Source of all values: a machine-learned model estimating the named method's output, not calculations or measurements. Some random noise has been added.

Within estimated HSE06, the binding energy (drop in energy from two distant neutral defects to one neutral pair) for an interstitial Zn atom and Fe occupying one Si site in adjacent positions in the SiGe (F-43m) lattice comes to about 2.2 eV.
For the C_i defect with one Ni atom in an interstitial position as its nearest neighbour in Si, we find the estimated HSE06 pair binding energy (neutral charge states, negative if unbound) to be about 1.4 eV.
The incremental binding energy (separate cluster and interstitial minus the combined complex, all neutral) obtained with estimated HSE06 for Ge containing the F_i defect attached to a vacant site bordered by two Si in substitutional positions is about 2.3 eV.
For H substituting for Ge and the Ta-on-Si substitution side by side in SiGe, the complex binding energy (sum of the two neutral formation energies minus that of the neutral pair) expected from estimated HSE06 is 3.09 eV.
The incremental binding energy (separate cluster and interstitial minus the combined complex, all neutral) obtained with estimated HSE06 for one Ru atom in an interstitial position attached to a dopant-vacancy complex of composition BeV in Si (Fd-3m) is about 4.0 eV.
Result for SiGe, ordered as zinc blende (the real alloy is random) containing one vanadium atom in an interstitial position and Ru on the Si sublattice as nearest neighbours (remark: all defects neutral), estimated HSE06 level, defect-defect binding energy: 2.0 eV.
